Surrogate-model predictions

monoclinic HfO2 in P21/c, substitutional Sc on the Hf site as a nearest neighbour of substitutional Be on the Hf site by ML-estimated HSE06 (remark: shallow levels aren't counted) -> -1/-3 transition level relative to the CBM (downward) 3.88 eV
monoclinic ZrO2, indium replacing a zirconium atom next to an extra, interstitial copper atom by ML-HSE06 (remark: shallow levels aren't counted) -> CBM-referenced depth of ε(+1/0) 2.54 eV
wurtzite GaN, complex of one C atom in an interstitial position and Mn occupying one Ga site at nearest-neighbour separation by estimated HSE06 (remark: shallow levels aren't counted) -> distance of the 0/-1 level below the conduction band 0.65 eV
sinoite (Si2N2O), nearest-neighbour pair of the Y-on-Si substitution and the F interstitial by ML-HSE06 (remark: shallow levels aren't counted) -> transition level below conduction band (-2/-4) 0.15 eV
α-quartz SiO2, nearest-neighbour configuration of Cu at an interstitial site and substitutional Ga on the O site by ML-predicted HSE06 (remark: shallow levels aren't counted) -> +3/+2 thermodynamic level below the CBM 6.6 eV
molybdenite (MoS2) in P63/mmc, Cl substituting for S paired with interstitial F by ML-HSE06 (remark: shallow levels aren't counted) -> 0/-1 thermodynamic level below the CBM 0.08 eV
diamond-cubic Ge in Fd-3m, C on Ge's site next to interstitial vanadium (V, which isn't a vacancy) by estimated HSE06 (remark: shallow levels aren't counted) -> charge-state transition level (+1/0) under the CBM 0.26 eV
bulk 2H-WSe2, In on W's site next to Ta on W's site by surrogate HSE06 (remark: shallow levels aren't counted) -> transition level below conduction band (-2/-3) 0.45 eV